Estimated by a model fitted to DFT

Formula & Functional & Work of separation [J/m²] \\
\hline
P3121 GeO2(10-11) on Fm-3m CsH(100) & ML-estimated r2SCAN+rVV10 & 1 \\
tetragonal ZrAl3(001)/NaCl-type ThP(100) interface & ML-estimated r2SCAN+rVV10 & 2.3 \\
Pm-3m BaSnO3(110) on F-43m CuI(110) & ML-estimated r2SCAN+rVV10 & 1 \\
CsCl-type HoMg(100)/fcc Cu(111) interface & ML-estimated r2SCAN+rVV10 & 2.9 \\